CaB2C (space group Pbam) | ML-r2SCAN | estimated band-gap energy: 0.00 eV
GeSi2O6 (space group C2/c), C on O's site | ML-HSE06 (remark: further charges may be stable) | (0/-) charge transition level above the VBM: 4.57 eV
MoRuTi (space group No. 107) | ML-r2SCAN | plasma energy: 4.58 eV
BaRh2ZnO5 (space group Pnma), temperature: 300 | ML-r2SCAN | isotope-pure κ<sub>ph</sub> at T = 300 K, averaged over directions (BTE, r2SCAN): 6.9 W m-1 K-1
Ga<sub>2</sub>Th (space group No. 63), single Ga ↔ Th site swap, charge: 0 | ML-r2SCAN | formation energy of a pair of neighbouring anti-site defects: 3.61 eV
B<sub>2</sub>F<sub>3</sub>O<sub>3</sub>Sb (space group No. 2) | ML-HSE06 | optical dielectric constant: 2.60
LiAg7Al2 (space group P3m1), (11-20) surface | ML-r2SCAN | surface energy γ: 0.96 J/m2
PrHf2Ge2 (space group Pccn) | ML-r2SCAN | incompressibility: 106 GPa
Ca<sub>7</sub>MgSr<sub>8</sub>Te<sub>16</sub> (space group No. 129), Te vacancy | ML-DD-RSH-CAM (remark: further charges may be stable) | (+/0) charge transition level above the VBM: 2.19 eV
B<sub>4</sub>C(010) grown on MgAl<sub>2</sub>C<sub>2</sub>(0001) | ML-r2SCAN+rVV10 with HSE06 band edges | VBO (film − the substrate): -0.57 eV
N<sub>5</sub>Ta<sub>4</sub> (space group No. 87), (310)-oriented surface | ML-r2SCAN | vacuum work function: 3.15 eV
HgZn3Te4 (space group I-42m), (101) surface | ML-r2SCAN | ionisation energy: 5.37 eV
NbIr3 (space group Pm-3m), (111) surface | ML-r2SCAN | vacuum work function: 5.23 eV
AlAuOs (space group No. 43), (110)-oriented surface | ML-r2SCAN | surface energy γ: 1.74 J/m2
La3CdN (space group Cmcm), (010) surface | ML-r2SCAN+rVV10 | surface energy γ: 0.85 J/m2
Al<sub>3</sub>BiGe<sub>2</sub>Sb<sub>4</sub>Zn (space group No. 109) | ML-r2SCAN+rVV10 | estimated band-gap energy: 0.25 eV
Ag<sub>9</sub>Cu<sub>12</sub>Zn<sub>5</sub> (space group No. 55) | ML-r2SCAN | incompressibility: 127 GPa
Gd2IrO5 (space group P-1) | ML-r2SCAN | ε(0): 20.7
Ca<sub>3</sub>O<sub>24</sub>Te<sub>4</sub>ZnZr<sub>4</sub> (space group No. 1) | ML-HSE06 | estimated band-gap energy: 4.40 eV
Sc6Ge6Se25 (space group C2/c) | ML-r2SCAN+rVV10 | isotope-pure κ<sub>ph</sub> at T = 300 K, averaged over directions (BTE, r2SCAN): 0.97 W m-1 K-1
Br<sub>12</sub>Li<sub>2</sub>Mg<sub>3</sub>Os (space group No. 143) | ML-r2SCAN+rVV10 | valence-band hole effective mass: 6.0 m₀
thallium indium diselenide (TlInSe<sub>2</sub>) (space group No. 140), (110)-oriented surface | ML-RPBE | ΔE_O (RPBE): 1.98 eV
CoS<sub>8</sub>VZr<sub>3</sub> (space group No. 82) | ML-r2SCAN | ΔE<sub>f</sub>: -1.50 eV/atom
amorphous Si81Sr10Y9 oxide | ML-HSE06 (remark: a learned potential made the glass) | estimated E<sub>g</sub> including tail states: 5.72 eV
CeCuSb3Pt9Rh (space group P1), (101) surface | ML-r2SCAN | vacuum work function: 4.64 eV
FeNi<sub>3</sub>(111)/CuGaO<sub>2</sub>(11-20) Schottky contact | ML-r2SCAN+rVV10 with HSE06 band edges (remark: this method failed a lab check) | electron Schottky barrier: 1.08 eV
In<sub>3</sub>S<sub>4</sub>Se<sub>2</sub>Tl<sub>3</sub> (space group No. 12) | ML-r2SCAN | electron band mass: 0.32 m₀
junction between GaAsSb (Sb fraction 0.5) and InAlAs (In fraction 0.1875), pseudomorphic on GaAs(001) | ML-HSE06 + spin-orbit coupling (remark: this method failed a lab check) | VBO (first layer − the second layer): 1.05 eV
silicon nitride (Si<sub>3</sub>N<sub>4</sub>) (space group No. 164), temperature: 300 | ML-r2SCAN | isotope-pure κ<sub>ph</sub> at T = 300 K, averaged over directions (BTE, r2SCAN): 193 W m-1 K-1
glassy Se-Sb-Te-Ge (26 at.% Sb, 17 at.% Te and 15 at.% Ge, balance Se) | ML-r2SCAN (remark: a learned potential made the glass) | low-frequency dielectric constant: 23.2
indium oxide (In<sub>2</sub>O<sub>3</sub>) (space group No. 206), Mn interstitial | ML-HSE06 (remark: further charges may be stable) | (+/0) charge transition level above the VBM: 2.56 eV
P63mc BeO(10-10) on Cmcm Ta3N5(001) | ML-r2SCAN+rVV10 with HSE06 band edges | VBO (film − the substrate): -2.61 eV